Machine-learning estimates for materials that may not exist (not simulated directly).

With ML-r2SCAN meta-GGA, we obtain for BiNi2Fe2InTi2 in P42/mmc a bulk modulus K of 127 GPa.